At the ML-r2SCAN+rVV10 level, Sr18La9Y12Te2 [P-4m2, #115] shows an ω_p of 1.3 eV.

At the ML-r2SCAN meta-GGA level, LaRu on amorphous Al2O3 with 7 O/nm² between them (remark: a learned potential made the glass; this method failed a lab check) shows an effective work function of 3.3 eV.

At the ML model of a dielectric-dependent hybrid+SOC level, the interface of Pb0.5Sr0.5TiO3 with YSc0.25Al0.75O3, strained to BaHf0.25Ti0.75O3 (001) (remark: this method failed a lab check) shows a conduction band offset of YAl0.75Sc0.25O3 with respect to Sr0.5Pb0.5TiO3 of 2.9 eV.

According to ML-HSE06 hybrid DFT, Zn2HfSnN4 [I-4] has an estimated energy gap of 2.5 eV.

According to ML-r2SCAN meta-GGA, NaGaSi2O6 [C2/c, #15] has a static relative permittivity of 8.

At the ML-r2SCAN meta-GGA level, Ag2HgSiSeS3 [Cm] shows an electronic contribution to the dielectric constant from r2SCAN of 7.3.

According to ML-r2SCAN+rVV10 with HSE06 band edges, the α-cristobalite-type silica(101)/aluminum(001) interface has a φ_Bn of 3.6 eV.

At the ML-r2SCAN+rVV10 with HSE06 band edges level, a Ta4AlC3(0001) contact to CaO2H2(0001) (remark: this method failed a lab check) shows a φ_Bn of 2.0 eV.

At the ML-r2SCAN+U level, Tl2Si2O5(211) surface [Fm-3, #202] shows a surface energy σ of 0.4 J/m^2.

According to ML-r2SCAN+rVV10, defect chalcopyrite ZnIn2Te4 (remark: without LO-TO splitting) has a top zone-centre optical mode of 185 cm⁻¹.

At the ML-r2SCAN meta-GGA level, K8Al2O7 [Pa-3, #205] shows an E_form of -2.0 eV/atom.

According to ML-r2SCAN meta-GGA, La2Si3NiPdRu [Im-3m, #229] has an ω_p of 3.4 eV.

According to ML-r2SCAN meta-GGA, the Ag host with Mg solute at T = 800 K has a GB segregation free energy of -0.1 eV.

At the ML-HSE06 hybrid DFT level, BaLa2Hf3O10 [Cmcm, #63] shows an ε_∞ of 4.0.

At the ML-r2SCAN meta-GGA level, Ni76Al12P12 metallic glass (remark: a learned potential made the glass) shows an E_form of -0.3 eV/atom.

According to ML-r2SCAN+rVV10 with HSE06 band edges, a ditantalum nitride (10-10) contact to ferroelectric orthorhombic zirconia(100) (remark: this method failed a lab check) has a φ_Bn of 1.3 eV.

At the ML-r2SCAN meta-GGA level, MgBaSn2P4 [I-4, #82] shows an electron effective mass of 0.3 m_0.

According to ML-r2SCAN+rVV10 with HSE06 band edges, the YLF(101)/silver(111) interface has a φ_Bn of 4.2 eV.

According to ML-r2SCAN+rVV10, Na5Ir8B8(001) surface [I4/mmm, #139] has a work function φ of 2.6 eV.

According to an ML model of a dielectric-dependent hybrid+SOC, the interface of PbSn0.25Zr0.75O3 with LaLu0.75In0.25O3, strained to Ba0.5Pb0.5HfO3 (001) (remark: this method failed a lab check) has a valence band offset of PbZr0.75Sn0.25O3 with respect to LaIn0.25Lu0.75O3 of 0.3 eV.

According to ML-r2SCAN meta-GGA, KIO3 [Pmn21] has an ε_∞ of 3.2.

At the ML-r2SCAN+rVV10 level, the sodium hydride (100)/cadmium oxide (100) interface (remark: this method failed a lab check) shows an ideal work of separation (W_sep) of 0.7 J/m^2.

According to ML-r2SCAN with hybrid band edges, amorphous Hf0.9Al0.1O1.19N0.51 on GaN (remark: a learned potential made the glass; this method failed a lab check) has an electron tunneling barrier of 1.2 eV.

According to ML-HSE06 hybrid DFT, interstitial Nb in LuNbO4 [C2/c] (remark: further charges may be stable) has an acceptor ionization energy (0/-1) of 4.3 eV.